Properties predicted by machine learning

With ML-r²SCAN, we obtain for the Zr–Ca antisite pair in tetragonal Ca2ZrO4 [P4_2/ncm] (charge: 0) a close anti-site pair energy of 1.15 eV.
Calculations on Si and Zn on each other's sites in Al8ZnSiSbAs9 [P-1] (charge: 0) with ML-r²SCAN yield a close anti-site pair energy of 1.46 eV.
Calculations on the Zn–Te antisite pair in hexagonal ZnTe [P6_3mc] (charge: 0) with ML-r2SCAN+rVV10 yield a close anti-site pair energy of 5.86 eV.
With ML-r2SCAN+rVV10, we obtain for the Ga–S antisite pair in monoclinic Ga2S5 [Cc] (charge: 0) a close anti-site pair energy of 2.75 eV.
Calculations on Cr and Ni on each other's sites in Bi2NiCrO6 [P21/c] (charge: 0) with ML-r2SCAN+U yield a close anti-site pair energy of 0.46 eV.
Calculations on the Zr–Co antisite pair in monoclinic Zr6Co2N [C2/m] (charge: 0) with ML-r²SCAN yield a close anti-site pair energy of 2.24 eV.
Calculations on the Co–Fe antisite pair in orthorhombic Fe2Co5Si [Pbam] (charge: 0) with ML-r²SCAN yield a close anti-site pair energy of 0.02 eV.
With ML-r²SCAN, we obtain for the V–Mg antisite pair in tetragonal V2Ru3Mg [P4/mmm] (charge: 0) a close anti-site pair energy of 0.48 eV.
With ML-r²SCAN, we obtain for the In–B antisite pair in trigonal In2Ge3B2Ru5Rh [P3m1] (charge: 0) a close anti-site pair energy of 2.45 eV.
With ML-r²SCAN, we obtain for Ir and Sn on each other's sites in Fe2IrSn [Fm-3m] (charge: 0) a close anti-site pair energy of 1.19 eV.
With ML-r²SCAN, we obtain for Ir and Zn on each other's sites in ZnIrF6 [R-3] (charge: 0) a close anti-site pair energy of 1.74 eV.
Calculations on the Mo–Sn antisite pair in monoclinic SnMo2O8 [C2/m] (charge: 0) with ML-r2SCAN+U yield a close anti-site pair energy of 2.61 eV.
Calculations on S and Tl on each other's sites in TlCrS2 [R3m] (charge: 0) with ML-r²SCAN yield a close anti-site pair energy of 3.60 eV.
With ML-r²SCAN, we obtain for the Y–Ta antisite pair in hexagonal YTa3Se6 [P6_322] (charge: 0) a close anti-site pair energy of 3.60 eV.
With ML-r2SCAN+rVV10, we obtain for the Cu–Mn antisite pair in orthorhombic La2MnCu [Pnma] (charge: 0) a close anti-site pair energy of 0.02 eV.
Calculations on the Mg–Ru antisite pair in orthorhombic Mg2RuO4 [Pbca] (charge: 0) with ML-r²SCAN yield a close anti-site pair energy of 1.22 eV.